About these data: all values are estimated by a machine-learned model of the named method and are neither calculated nor measured. Some random noise has been added.

[ML-r2SCAN] The segregation energy per atom (most stable interface position minus a position inside the semiconductor) for an extra Cu atom between lattice sites at the interface between amorphous Y0.8Al0.2O1.5 and Si(001) (remark: an idealized interface; a learned potential made the glass) is -0.48 eV.
With the ML-r2SCAN functional, the interfacial segregation energy (energy at the preferred interface site, taking the semiconductor interior as zero) for N occupying one Si site where Mo2C (ζ-Fe2N type) meets SiGe(001) (remark: an idealized interface) works out to -3.0 eV.
The ML-r2SCAN value of the interfacial dopant segregation energy for the N-on-Si substitution at the boundary between SiGe(110) and a film of Pd (fcc) (remark: an idealized interface) is -1.9 eV.
For the segregation energy per atom (most stable interface position minus a position inside the semiconductor) of an interstitial vanadium atom at the Pb/Ge(001) interface (remark: an idealized interface), ML-r2SCAN yields about -1.5 eV.
[ML-r2SCAN] The segregation energy (dopant energy at the best interface site minus that inside the semiconductor) for C substituting for Si at an interface site in the La/SiGe(001) stack (remark: an idealized interface) is -1.0 eV.
[ML-r2SCAN] The dopant segregation energy for Ru (hcp) on Ge(111) with substitutional B at the interface (remark: an idealized interface) is about -0.23 eV.
For a single Zr interstitial at the boundary between SiGe(001) and a film of LuSi (CrB type) (remark: an idealized interface), the solute segregation energy (energy with the dopant at its preferred interface site less that with it in the semiconductor) expected from ML-r2SCAN is -1.61 eV.
According to ML-r2SCAN, the interfacial segregation energy (energy at the preferred interface site, taking the semiconductor interior as zero) for a single Fe interstitial at the Si(001) face beneath a layer of amorphous Sc0.6La0.4O1.5 (remark: an idealized interface; a learned potential made the glass) equals -0.1 eV.
Our ML-r2SCAN estimate of the interface segregation energy (referenced to the dopant inside the semiconductor, negative if the best interface site attracts it) for B on a host lattice site at the buried interface of TaGe2 (CrSi2 type)-covered Si(001) (remark: an idealized interface) is -0.9 eV.
For N on the Si sublattice at the SiGe(110) face beneath a layer of V3Ge (remark: an idealized interface), the interface segregation energy (lowest-energy interface site minus semiconductor bulk site) at the ML-r2SCAN level of theory is -3.1 eV.
